Surrogate-model predictions for known or invented materials.

ML-r²SCAN run on Ga5Ni2Hf4 (P2/m) finished: optical reflectivity R at 650 nm = 54.3 %
ML-r²SCAN run on GaNiYGe2 (Cmmm) finished: optical reflectivity R at 650 nm = 51.3 %
ML-r²SCAN run on InIr4La5 (P-3m1) finished: optical reflectivity R at 650 nm = 50.0 %
ML-r²SCAN run on Zn5Pt (Cmmm) finished: optical reflectivity R at 650 nm = 73.7 %
ML-r²SCAN run on Zr4GeC2Sb (R32) finished: optical reflectivity R at 650 nm = 52.7 %
ML-r²SCAN+rVV10 run on Sb3Bi2 (R-3m) finished: optical reflectivity R at 650 nm = 90.5 %
ML-r²SCAN run on Os4TbP12 (Im-3) finished: optical reflectivity R at 650 nm = 41.3 %
ML-r²SCAN run on Al11Pt (Cmmm) finished: optical reflectivity R at 650 nm = 84.1 %